| Formula | Space group | System | Functional | Electron band mass [m_e] |
|---|---|---|---|---|
| K2TaSbO6 | Fm-3m, cubic | - | ML-r2SCAN | 0.49 |
| Sb4SnSe7 | Cm, monoclinic | - | ML-r2SCAN+rVV10 | 0.215 |
| Mg2Cr3PbS8 | R-3m, rhombohedral | - | ML-r2SCAN | 0.99 |
| RbTlGa2Te3 | P2/m, monoclinic | - | ML-r2SCAN, over all directions | 0.35 |
| HfV5Cl4O10 | P21, monoclinic | - | ML-r2SCAN+U | 8.2 |
| Sr2OS | Pmn21, orthorhombic | - | ML-r2SCAN+rVV10 | 0.49 |
| SrWF5 | C2/c, monoclinic | - | ML-r2SCAN+U | 0.62 |
| RbNaPbO3 | Cmcm, orthorhombic | - | ML-r2SCAN+rVV10 | 0.41 |
| Sn5O(VO4)6 | R-3 | - | ML-r2SCAN | 6.3 |
| Zn16SnSi7O32 | I-4, tetragonal | - | ML-r2SCAN | 0.39 |
| Li13Nb8Ni3Pt3O36 | C2/c, monoclinic | - | ML-r2SCAN | 9.0 |
| ZnAuF7 | Cm, monoclinic | - | ML-r2SCAN+rVV10 | 2.54 |
| KCd5P5 | Pna21, orthorhombic | - | ML-HSE06 with spin-orbit coupling where it matters, over all directions | 0.33 |
| ordered Mg0.125Cd0.875Te2 | R-3, rhombohedral | - | ML-r2SCAN+rVV10 | 0.50 |
| Dy3Mo2S6Cl5 | C2/m, monoclinic | - | ML-r2SCAN | 3.1 |
| Cs2FeC2S6 | P21/c, monoclinic | - | ML-r2SCAN | 10.2 |
| B2O3 | R-3c, rhombohedral | - | ML-r2SCAN+rVV10 | 0.76 |
| Cs2Dy2TiSiS8 | P4/mmm, tetragonal | - | ML-r2SCAN | 1.23 |
| Ba3NaEr4P8S24 | P-1, triclinic | - | ML-r2SCAN+rVV10 | 4.2 |
| (H3O)InF4 | P-1, triclinic | - | ML-r2SCAN+rVV10 | 0.54 |
| MgYScO4 | P21, monoclinic | - | ML-r2SCAN | 1.65 |
| As2S3 | Pnma, orthorhombic | carriers: electrons | ML-HSE06 with spin-orbit coupling where it matters, over all directions | 0.45 |
| KTlMo2O8 | P-3m1, trigonal | - | ML-r2SCAN | 5.0 |
| C4H20MnN2O10S2 | P-1, triclinic | - | ML-r2SCAN+U | 0.92 |